Output of a DFT surrogate for materials that may not exist:

Calculations on Cmc21 K2Se3 (110) on top of Fm-3m Xe (111) with ML-r2SCAN+rVV10 with HSE06 band edges yield a valence band discontinuity ΔEv (positive if higher in the film) of 3.49 eV.

With ML-r2SCAN+rVV10 with HSE06 band edges, we obtain for I-42d ZnGeP2 (100) on top of R3m BaTiO3 (11-20) a valence band discontinuity ΔEv (positive if higher in the film) of 2.97 eV.